Estimated by a model fitted to DFT

{"formula": "C2/c Ta2O5(100) on P63/mmc Na3P(0001)", "xc": "ML-predicted r²SCAN+rVV10", "work of separation [J/m²]": 0.84}
{"formula": "LaRh2 (110)/TiIr3 (110) interface", "xc": "ML-predicted r²SCAN+rVV10", "work of separation [J/m²]": 4.88}
{"formula": "Ho (0001)/Pd5B2 (100) interface", "xc": "ML-predicted r²SCAN+rVV10", "work of separation [J/m²]": 4.01}
{"formula": "Al-terminated Ti2AlN (0001) (211 MAX type)/Ir (001) interface", "xc": "ML-predicted r²SCAN+rVV10", "remark": "this method has passed no lab check, and failed one on pairs that react", "work of separation [J/m²]": 5.73}
{"formula": "NbIr (100)/CoGe2 (110) interface", "xc": "ML-predicted r²SCAN+rVV10", "work of separation [J/m²]": 4.24}
{"formula": "Au (110)/Cr3C2 (001) interface", "xc": "ML-predicted r²SCAN+rVV10", "work of separation [J/m²]": 3.18}
{"formula": "Na3OCl (110)/Li2Te (110) interface", "xc": "ML-predicted r²SCAN+rVV10", "work of separation [J/m²]": 0.77}
{"formula": "ScNbO4 (110)/YFeO3 (100) interface", "xc": "ML-predicted r²SCAN+rVV10", "work of separation [J/m²]": 2.16}
{"formula": "Fm-3m Pd(100) on P63/mmc Ti3AlC2(0001)", "xc": "ML-predicted r²SCAN+rVV10", "work of separation [J/m²]": 5.78}
{"formula": "Na2HgO2 (001)/monoclinic HfO2 (10-1) interface", "xc": "ML-predicted r²SCAN+rVV10", "work of separation [J/m²]": 1.02}
{"formula": "I4/mcm Ni2B(110) on Fm-3m Ac(111)", "xc": "ML-predicted r²SCAN+rVV10", "work of separation [J/m²]": 4.14}
{"formula": "Pm-3m YAg(100) on P-3m1 TiSe2(0001)", "xc": "ML-predicted r²SCAN+rVV10", "work of separation [J/m²]": 2.78}
{"formula": "TaP (001)/MgTa2O6 (100) interface", "xc": "ML-predicted r²SCAN+rVV10", "remark": "this method failed a lab check: work of separation", "work of separation [J/m²]": 2.55}
{"formula": "VIr3 (100)/ZnAl2Se4 (100) interface", "xc": "ML-predicted r²SCAN+rVV10", "remark": "this method failed a lab check: work of separation", "work of separation [J/m²]": 2.53}
{"formula": "PdSi (111)/hexagonal Co (10-10) interface", "xc": "ML-predicted r²SCAN+rVV10", "work of separation [J/m²]": 4}
{"formula": "Ti2C (111)/V2GaC (0001) interface", "xc": "ML-predicted r²SCAN+rVV10", "work of separation [J/m²]": 6.19}